At the ML-DFT-r2SCAN level, Mg4RhAu2 in R-3m shows an interband ε2 (2 eV) of 19.0.
According to ML-DFT-r2SCAN, trigonal Te3 Zr2 in P$\bar{3}$1c has an interband ε2 (2 eV) of 8.2.
At the ML-DFT-r2SCAN level, orthorhombic C4 Ta5 Zr1 in Fmmm shows an interband ε2 (2 eV) of 20.3.
At the ML-DFT-r2SCAN level, CaZn2Si2 in P-3m1 shows an interband ε2 (2 eV) of 15.0.
According to ML-DFT-r2SCAN, tetragonal Ga9 Na6 Pd2 Y24 in I4/m has an interband ε2 (2 eV) of 15.7.
According to ML-DFT-r2SCAN, Y5ZnInSnPt2 in P-4m2 has an interband ε2 (2 eV) of 13.4.
According to ML-DFT-r2SCAN, trigonal Al6 Cu2 Er3 Ge8 Ni1 Sr1 in P$\bar{3}$m1 has an interband ε2 (2 eV) of 19.1.
According to ML-DFT-r2SCAN, hexagonal Ca2 Ge7 Pd12 in P$\bar{6}$ has an interband ε2 (2 eV) of 16.2.
At the ML-DFT-r2SCAN level, cubic Ge5 Mn4 Pt6 in P$\bar{4}$3m shows an interband ε2 (2 eV) of 15.6.
At the ML-r2SCAN+rVV10 level, tetragonal Au2 Cd2 Cs1 in I4/mmm shows an interband ε2 (2 eV) of 11.8.
According to ML-DFT-r2SCAN, rhombohedral Cu2 Rh7 Y3 in R$\bar{3}$m has an interband ε2 (2 eV) of 25.5.
At the ML-DFT-r2SCAN level, tetragonal Ce1 N2 in I4/mmm shows an interband ε2 (2 eV) of 9.6.
According to ML-DFT-r2SCAN, MgZr5N6 in C2/m has an interband ε2 (2 eV) of 2.44.
At the ML-DFT-r2SCAN level, rhombohedral Cu1 Ge1 Li2 in R$\bar{3}$m shows an interband ε2 (2 eV) of 2.27.
According to ML-DFT-r2SCAN, hexagonal Ga3 Ir1 Si1 Sn1 Y3 in P$\bar{6}$ has an interband ε2 (2 eV) of 22.4.
At the ML-DFT-r2SCAN level, Sr7MgAg8Ge8 in P3m1 shows an interband ε2 (2 eV) of 10.7.